These calculated values have been blurred a little, so none is exact.

For the complex formed by Sc incorporated on the Hf sublattice and Sr incorporated on the Hf sublattice (Sc_Hf–Sr_Hf) in ordered Hf0.5Zr0.5O2 (Pc, an ordered alloy), we find the approximate PBE0 E_bind ((Sc_Hf–Sr_Hf)^-1 formed from Sc_Hf^-1 + Sr_Hf^0, positive = bound) to be 0.3 eV.
The electron barrier from YTaO4 into BiNbO4 obtained with approximate r2SCAN+rVV10 with HSE06 band edges for Pnna BiNbO4(010) on P2/c YTaO4(001) is about 1.6 eV.
Estimated E_bind ((Cl_O–V_O)^-2 formed from Cl_O^-1 + V_O^-1, positive = bound) for the complex formed by Cl incorporated on the O sublattice and a vacancy on the O sublattice (Cl_O–V_O) in corundum (Al2O3) (remark: the host may rearrange around Cl_O–v_O(-2); a lower state of Cl_O–v_O(-2) may be missing; the host may rearrange around Cl_O(-1)) (approximate r2SCAN): about 2.4 eV.
The approximate r2SCAN value of the GB segregation free energy for silicon in ruthenium at 400 K is -0.80 eV.
As for diffusion of interstitial Au in HfO2 (Pca2_1, polar orthorhombic, charge state -1) (remark: In r2SCAN a form with the displaced host atom further from the guest, or the host further rearranged, lies up to 0.1 eV below the lowest compact form), the upper bound on the 3D migration barrier with approximate r2SCAN comes out at 3.07 eV.
The approximate HSE06 data give the migration barrier for 3D percolation for the B–vacancy pair moving on the Si sublattice in Si (Fd-3m, diamond-cubic, charge state -1, unpaired electrons: 2) as about 1.78 eV.
Property: (+2/+3) level's depth below the conduction band minimum; system: Mo on Ga's site in β-Ga2O3 (C2/m); approximate HSE06 value: about 2.4 eV.
The energy change on moving the impurity from the main interface site to a substitutional site in the first germanium atomic layer obtained with approximate r2SCAN for substitutional N on the Ge site at the GaAs/Ge(110) interface (1.46×10¹⁴ per cm²) is about 0.01 eV.
For reference, the approximate r2SCAN (+3/+4) level relative to the valence band maximum for the complex formed by F incorporated on the O sublattice and N incorporated on the O sublattice (F_O–N_O) in rhombohedral perovskite LaAlO3 (remark: the host may rearrange around F_O–N_O(+3)) is about 0.20 eV.
The approximate r2SCAN+rVV10 functional places the Wad (unrelaxed) for single-layer WS2 in contact with Au(111) at 1.09 J m-2.
With approximate HSE06, the segregation energy relative to bulk germanium for substitutional Bi on the Ge site at the GaAs/Ge(110) interface (1.46×10¹⁴ per cm²) is about -0.02 eV.
Result for P incorporated on the Si sublattice (P_Si) in hafnon (HfSiO4), approximate HSE06 level, metastable (0/+1) level's depth below the conduction band minimum: about 0.77 eV.
Question: For Si_Ga or Si_In at the In0.5Ga0.5As/InP(001) interface (1.43×10¹⁴ per cm²) (remark: another sort of site lies lower), what is the energy of the impurity replacing In in the third atomic layer of InP with respect to the main interface site in approximate r2SCAN? Answer: 0.04 eV.
When C on N's site next to interstitial H in wurtzite AlN (P63mc) is treated with approximate PBE0, the E_bind ((C_N–H_i)^0 formed from C_N^-1 + H_i^+1, positive = bound) is about 1.86 eV.
Result for diffusion of interstitial Sn in Y2O3 (Ia-3, bixbyite, charge state +4), approximate HSE06 level, migration barrier for 3D percolation: about 1.62 eV.
The approximate r2SCAN functional places the change in the band discontinuities ΔEv and ΔEc (Al0.25Ga0.75As minus GaAs) for Fe_Al or Fe_Ga at the Al0.25Ga0.75As/GaAs(001) interface (1.56×10¹⁴ per cm²) at about 0.02 eV.
